Estimates for ideal, clean interfaces

Fm-3m Rh<sub>2</sub>P(111)/P-3m1 Ni<sub>2</sub>In<sub>3</sub>(10-10) interface by ML-estimated r2SCAN+rVV10 => interfacial work of separation 2.6 J/m2
Pm-3m YAg(110) on P63/mmc Pt2B(0001) by ML-estimated r2SCAN+rVV10 => interfacial work of separation 3.8 J/m2
Pnma LaYO<sub>3</sub>(110)/Fd-3m Mg<sub>2</sub>GeO<sub>4</sub>(111) interface by ML-estimated r2SCAN+rVV10 => interfacial work of separation 2.6 J/m2
P4/nmm LaCuOSe(101)/Fm-3m CaS(100) interface by ML-estimated r2SCAN+rVV10 => interfacial work of separation 0.8 J/m2
Im-3m V(110) on P-6m2 ZrTe(10-11) by ML-estimated r2SCAN+rVV10 => interfacial work of separation 3.2 J/m2
P6/mmm ZrB<sub>2</sub>(11-20)/P2/c YTaO<sub>4</sub>(001) interface by ML-estimated r2SCAN+rVV10 (remark: this method failed a lab check: work of separation) => interfacial work of separation 1.7 J/m2
Fm-3m Ir(100)/Pnma NdGaO<sub>3</sub>(110) interface by ML-estimated r2SCAN+rVV10 (remark: this method failed a lab check: work of separation) => interfacial work of separation 1.8 J/m2
Pm-3m HoRh(100)/P4/nmm Ta<sub>2</sub>Se(001) interface by ML-estimated r2SCAN+rVV10 => interfacial work of separation 1.9 J/m2
R-3m CdCN<sub>2</sub>(11-20)/Pmn2<sub>1</sub> Cu<sub>2</sub>ZnSiS<sub>4</sub>(010) interface by ML-estimated r2SCAN+rVV10 => interfacial work of separation 0.5 J/m2
P4/nmm ZrSiS(001)/Cmc2<sub>1</sub> Bi<sub>2</sub>SiO<sub>5</sub>(100) interface by ML-estimated r2SCAN+rVV10 (remark: this method failed a lab check: work of separation) => interfacial work of separation 0.6 J/m2
Fm-3m SrTe(100)/Pbam Ca<sub>2</sub>SnO<sub>4</sub>(010) interface by ML-estimated r2SCAN+rVV10 => interfacial work of separation 0.9 J/m2
P4/nmm LaCuOS(102)/F-43m AlAs(110) interface by ML-estimated r2SCAN+rVV10 => interfacial work of separation 1.1 J/m2
P6222 NbGe2(10-11) on P4/mmm FeNi(100) by ML-estimated r2SCAN+rVV10 => interfacial work of separation 3.5 J/m2
P6<sub>3</sub>/mmc Ta<sub>2</sub>GaC(0001)/P4/mmm FePt(101) interface by ML-estimated r2SCAN+rVV10 => interfacial work of separation 5.1 J/m2
Sc(0001)–VSi-terminated A15-structured V<sub>3</sub>Si(001) interface by ML-estimated r2SCAN+rVV10 (remark: this method has passed no lab check, and failed one on pairs that react) => interfacial work of separation 3.8 J/m2
Pm-3m Ti3AlN(100) on Pm-3m NdB6(111) by ML-estimated r2SCAN+rVV10 => interfacial work of separation 2.6 J/m2
Pbca HfO<sub>2</sub>(010)/C2/c BiVO<sub>4</sub>(010) interface by ML-estimated r2SCAN+rVV10 => interfacial work of separation 2.4 J/m2
P2<sub>1</sub>/m Nb<sub>2</sub>Se<sub>3</sub>(10-1)/P-43n Ag<sub>3</sub>PO<sub>4</sub>(110) interface by ML-estimated r2SCAN+rVV10 (remark: this method failed a lab check: work of separation) => interfacial work of separation 0.6 J/m2
Fm-3m ZrC(100)/I4/mcm Fe<sub>2</sub>B(001) interface by ML-estimated r2SCAN+rVV10 => interfacial work of separation 3.6 J/m2
Fm-3m Ir(111)/Pbca ZnAs(100) interface by ML-estimated r2SCAN+rVV10 (remark: this method failed a lab check: work of separation) => interfacial work of separation 2.7 J/m2
P4<sub>2</sub>/mnm MgF<sub>2</sub>(110)/Fm-3m MnO(100) interface by ML-estimated r2SCAN+rVV10 => interfacial work of separation 0.9 J/m2
P6/mmm ThNi<sub>2</sub>(10-10)/R-3m RbDyO<sub>2</sub>(10-14) interface by ML-estimated r2SCAN+rVV10 (remark: this method failed a lab check: work of separation) => interfacial work of separation 1.5 J/m2
Pm-3m ZrIr3(100) on P63/mmc AuSn(10-10) by ML-estimated r2SCAN+rVV10 => interfacial work of separation 3.2 J/m2
NiAl(110)–B-terminated aluminium diboride-structured ScB<sub>2</sub>(0001) interface by ML-estimated r2SCAN+rVV10 (remark: this method has passed no lab check, and failed one on pairs that react) => interfacial work of separation 4.1 J/m2